Estimates from a network trained on simulations for materials that may not exist:

Compound, Theory, Remark, Electron barrier [eV]
Ag3In/GaAs(100) contact, ML-r2SCAN with HSE06 band edges, this method failed a lab check, 0.8
Ru/diamond(110) contact, ML-r2SCAN with HSE06 band edges, this method failed a lab check, 4.3
ScAl3/CdTe(001) contact, ML-r2SCAN with HSE06 band edges, this method failed a lab check, 0.3
MnB/GaN(000-1) contact, ML-r2SCAN with HSE06 band edges, this method failed a lab check, 0.5
PdPb2/ZnSe(001) contact, ML-r2SCAN with HSE06 band edges, this method failed a lab check, 1.2
GdSi on 4H-SiC(0001), ML-r2SCAN with HSE06 band edges, this method failed a lab check; 4f levels left out, 1.0
Pt3In/F-terminated diamond(100) contact, ML-r2SCAN with HSE06 band edges, this method failed a lab check, 1.7
BaGe6/Si(110) contact, ML-r2SCAN with HSE06 band edges, this method failed a lab check, 0.7
FeGe/6H-SiC(0001) contact, ML-r2SCAN with HSE06 band edges, this method failed a lab check, 0.9
VN/H-terminated diamond(110) contact, ML-r2SCAN with HSE06 band edges, this method failed a lab check, 4.9
TiP on O-terminated diamond(001), ML-r2SCAN with HSE06 band edges, this method failed a lab check, 3.1
Pd2Ga/4H-SiC(000-1) contact, ML-r2SCAN with HSE06 band edges, this method failed a lab check, 1.2